Estimated by a model fitted to DFT

compound & method & remark & work of separation [J m-2] \\
\hline
P6$_3$/mmc Dy(10-11)/C2/m BaBiO$_3$(111) junction & ML-r2SCAN+rVV10 & this method failed a lab check: work of separation & 4.76 \\
P63/mmc Zr(0001) on Im-3m Ir3Ge7(100) & ML-r2SCAN+rVV10 & - & 3.62 \\
P4/mbm Ta$_3$B$_2$(100)/C2/c BiO$_2$(111) junction & ML-r2SCAN+rVV10 & this method failed a lab check: work of separation & 6.03 \\
Cmcm ScSi(010)/I4$_1$/amd TiO$_2$(112) junction & ML-r2SCAN+rVV10 & this method failed a lab check: work of separation & 1.87 \\
Fm-3m NiSi$_2$(111)/Im-3m Mo(110) junction & ML-r2SCAN+rVV10 & - & 3.88 \\
C2/m TaSb$_2$(001)/Fm-3m Ac(111) junction & ML-r2SCAN+rVV10 & - & 2.21 \\
R-3 In$_6$WO$_{12}$(0001)/P-3m1 PtS$_2$(0001) junction & ML-r2SCAN+rVV10 & - & 0.36 \\
P4$_1$32 Ta$_3$Al$_2$C(110)/Pnma SrY$_2$O$_4$(001) junction & ML-r2SCAN+rVV10 & this method failed a lab check: work of separation & 2.02 \\
V(110) in contact with zinc blende-structured SiC(110) & ML-r2SCAN+rVV10 & this method failed its lab check & 4.48 \\
Pm-3m MgPd(111)/F-43m ZnSe(111)A junction & ML-r2SCAN+rVV10 & this method failed a lab check: work of separation & 1.33 \\
C2/m NbAs2(20-1) on I4/mmm Bi2O2Te(112) & ML-r2SCAN+rVV10 & this method failed a lab check: work of separation & 0.82 \\
Pm-3m LaZn(110)/I4/m Zr$_5$Te$_4$(100) junction & ML-r2SCAN+rVV10 & - & 1.13 \\